These calculated values have been blurred a little, so none is exact

formula & space group & case & functional & remark & result \\
\hline
wurtzite GaN & - & O_N-F_i complex & approximate HSE06 & F_i can rearrange into a lower defect & neutral binding energy 3.58 eV \\
monoclinic HfO2 & P21/c & Ca on Hf's site next to Sn on Hf's site & approximate HSE06 & - & charge-conserving binding energy for Ca_Hf(-2) + Sn_Hf(0) → Ca_Hf–Sn_Hf(-2) -0.01 eV \\
cubic BAs & - & substitutional C on the As sublattice next to C substituting for As & approximate HSE06 & - & 0/-2 transition level relative to the CBM (downward) 1.47 eV \\
SiGe & F-43m & vanadium migration by the interstitial mechanism, ordered zinc-blende, charge +2, unpaired electrons: 3 & approximate r²SCAN & - & migration barrier in all three dimensions 1.35 eV \\
HfZrO4 & Pc & Al_Zr-Sr_Hf pair, an ordered alloy & approximate HSE06 & the host may rearrange around Al_Zr–Sr_Hf(-1) & transition level for -1/-3 relative to the VBM 1.53 eV \\
Al2O3 & C2/m & Fe in interstitial configuration in the +3 charge state, θ-phase, unpaired electrons: 5 & approximate r2SCAN & - & migration barrier (along [0 1 0]) 0.82 eV \\
monoclinic ZrO2 & - & Nb atom occupying a Zr site paired with a V_O vacancy & approximate HSE06 & - & E(-2/-3) − E_VBM 5.26 eV \\
α-quartz SiO2 & P3221 & Hf on Si's site next to Sn on Si's site & approximate HSE06 & - & complex binding energy for total charge 0 -0.04 eV \\
SiC & P63mc & O_C + V_C complex in charge state 0, 4H & approximate r2SCAN & - & kinetic barrier to long-range diffusion (within the (0 0 1) plane) 3.22 eV \\
zinc-blende GaAs & - & Ga substituting for As and Cu on the Ga sublattice on neighbouring sites & approximate HSE06 & Cu_Ga–Ga_As can rearrange into a lower defect & association energy for Cu_Ga(-1) + Ga_As(+1) → Cu_Ga–Ga_As(0) 1.57 eV \\
bixbyite In2O3 & Ia-3 & N on O's site next to Zr on In's site & approximate HSE06 & - & energy released by the reaction N_O(-1) + Zr_In(+1) → N_O–Zr_In(0) 0.76 eV \\
bixbyite Sc2O3 & - & V_O defect next to the O vacancy & approximate HSE06 & - & binding energy (positive if they attract) (v_O(0) + v_O(0) → v_O–v_O(0)) 0.33 eV \\
LaAlO3 & R-3c & As_int in the +3 charge state, rhombohedral & approximate r2SCAN & At the highest saddle the closed shell isn't the lowest electronic state & migration barrier (in all three dimensions) 1.23 eV \\
InGaAs2 & P-4m2 & diffusing Pd interstitials in charge state 0, ordered zinc-blende & approximate r2SCAN & - & migration energy (within the (0 0 1) plane) 0.18 eV \\
β-Si3N4 & - & nearest-neighbor pair of O on the N site and Al replacing a Si atom & approximate HSE06 & the host may rearrange around O_N(0) & E_B (neutral) 5.1 eV \\
fluorite CaF2 & - & Na_Ca-H_i pair & approximate HSE06 & - & binding energy (Fermi level at the conduction band's bottom) -0.36 eV \\
diamond & - & Al replacing a C atom paired with N replacing a C atom & approximate HSE06 & - & -1/-2 transition level relative to the CBM (downward) 0.42 eV \\
wurtzite AlN & - & single Ga atom replacing Al paired with one Si atom in place of a host Al atom at nearest-neighbour distance & approximate HSE06 & - & transition level below conduction band (+1/-1) 0.1 eV \\
InGaZnO4 & P2/m & Sn on In's site next to interstitial O, an ordered alloy & approximate HSE06 & - & defect-pair binding energy for Sn_In(+1) + O_i(+1) → Sn_In–O_i(+2) -0.37 eV \\
β-Ga2O3 & C2/m & complex of Hf substituting for Ga and S substituting for O & approximate HSE06 & Hf_Ga–S_O(+5) may not be converged; the host may rearrange around Hf_Ga–S_O(+5); S_O(+4) may not be converged; the host may rearrange around S_O(+4) & binding energy (attraction positive) for Hf_Ga(+1) + S_O(+4) → Hf_Ga–S_O(+5) -1.33 eV \\
silicon & - & Si vacancy as a nearest neighbour of one F atom in an interstitial position & approximate HSE06 & - & binding energy for v_Si(0) + F_i(+1) → v_Si–F_i(+1) 1.81 eV \\
ZnO & - & Fe interstitial with charge +2, wurtzite, unpaired electrons: 4 & approximate r2SCAN & - & kinetic barrier to long-range diffusion (within the (0 0 1) plane) 0.2 eV \\
rutile GeO2 & - & Al substituting for Ge next to Si on the Ge sublattice & approximate HSE06 & - & binding energy (positive if they attract) (Al_Ge(-1) + Si_Ge(0) → Al_Ge–Si_Ge(-1)) -0.19 eV \\
zinc-blende InP & - & Cd on In's site next to Cd on In's site & approximate HSE06 & the host may rearrange around Cd_In–Cd_In(0) & binding energy (positive if they attract) (between neutral defects) 0.3 eV \\
SrTiO3 & I4/mcm & C migration by the vacancy mechanism, tetragonal, on O's site, paired with a vacancy of O, charge 0 & approximate r2SCAN & - & energy barrier for diffusion (excluding formation) (in all three dimensions) 2.02 eV \\
AlAs & - & Al-site Ca with an adjacent Al vacancy in charge state -4, zinc-blende & approximate r2SCAN & The guest and the vacancy have formal charges of one sign, so they may repel, and be kept together only by the definition; In r2SCAN a form with the empty site further from the guest, or the host further rearranged, lies up to 0.1 eV below the lowest compact form; The r2SCAN search in 216 sites also met a path whose top is at only about 1.5 eV & hopping barrier for long-range diffusion (in all three dimensions) 1.78 eV \\
La2O3 & P-3m1 & Cu migration by the interstitial mechanism, hexagonal, charge +1 & approximate r2SCAN & - & hopping barrier for long-range diffusion (within the (0 0 1) plane) 0.03 eV \\